Machine-learned estimates follow: all values approximate what the named method would give, and none is a calculation or measurement. Some random noise has been added.

As for one Pd atom in an interstitial position adjacent to substitutional As on the O site in α-quartz SiO2, the binding energy (separated minus paired, all defects neutral) with estimated HSE06 comes out at 4.7 eV.
If estimated HSE06 is used for an interstitial Cl atom immediately neighbouring the Si-on-Se substitution in zinc-blende ZnSe, the resulting defect binding energy (pair and separate parts all uncharged, positive means bound) is 2.5 eV.
For the pairwise binding energy for substitutional C on the Mo site and an extra Co atom on the monolayer on neighbouring sites in monolayer MoS2 (remark: all defects neutral), the estimated HSE06 value is 4.78 eV.
With the estimated HSE06 functional, the defect-pair binding energy (all species neutral, positive for attraction) for the Bi_P substitutional defect and an interstitial S atom in adjacent positions in the InP (F-43m) lattice works out to 0.26 eV.
